Predictions of a model fitted to DFT for real and hypothetical materials (not simulated directly)

1. monoclinic NiAlSb (space group P2₁/m, no. 11): ML-r2SCAN meta-GGA plasma energy ħω_p 4.60 eV
2. tetragonal MgIn₂Te₄ (space group P-42m, no. 111), temperature: 300: ML-r2SCAN meta-GGA lattice contribution to the thermal conductivity at room temperature (directional average, single isotope per element, r2SCAN + BTE) 3.9 W/mK
3. amorphous Bi₂O₃-B₂O₃-SrO-ZrO₂ (molar ratio 37.3:21.4:28.6:12.7): ML-r2SCAN+rVV10 (remark: a learned potential made the glass) gravimetric density 6.40 g/cm³
4. ML PdSe₂/Sb(0001) interface: ML-r2SCAN+rVV10 ideal work of separation (unrelaxed) 0.32 J/m²